compound, symmetry, functional, remark, highest Γ-point phonon frequency [cm⁻¹]
TbSnO3Cl, C2/m, ML-r2SCAN, without LO-TO splitting, 699
CaPoO3, No. 62, ML-r2SCAN, without LO-TO splitting, 623
KLiTiF6, No. 14, ML-r2SCAN, without LO-TO splitting, 672
GdScWO6, No. 150, ML-r²SCAN+rVV10, without LO-TO splitting, 838
LaPdGa2, No. 129, ML-r²SCAN+rVV10, without LO-TO splitting, 200
MnFe3Se4, No. 8, ML-r²SCAN+U, without LO-TO splitting, 260
Fr2OsF6, No. 160, ML-r2SCAN, without LO-TO splitting, 599
PtO2, No. 60, ML-r2SCAN, without LO-TO splitting, 715
BiGaGe6O16, No. 164, ML-r2SCAN, without LO-TO splitting, 805
TaCl4, No. 12, ML-r²SCAN+rVV10, without LO-TO splitting, 388
ErSbTe3, No. 160, ML-r²SCAN+rVV10, without LO-TO splitting, 168
C8H10, No. 14, ML-r²SCAN+rVV10, without LO-TO splitting, 3377
Sm2O3, No. 12, ML-r2SCAN, without LO-TO splitting, 583
SrZrNiH4, No. 198, ML-r2SCAN, without LO-TO splitting, 1548
LuV2Al20, Fd-3m, ML-r2SCAN, without LO-TO splitting, 427
Rb3Li3Bi2Te6, P213, ML-r²SCAN+rVV10, without LO-TO splitting, 299